Values estimated by a neural network for materials that may not exist (not calculations):

Crystal  Symmetry  Functional  Result
EuSnH₄  #164  ML-DFT-r2SCAN  Young's modulus E 57 GPa
Y₄TeCu₅  #123  ML-DFT-r2SCAN  highest plasma frequency ωp in any direction 4.48 eV
KCeMgCu₂F₁₀  #7  ML-r²SCAN+U  electron effective mass along c 11.3 m_e
Ca₂CuMgSb₂F₁₄  #2  ML-r²SCAN+U  saturation magnetization 0.050 T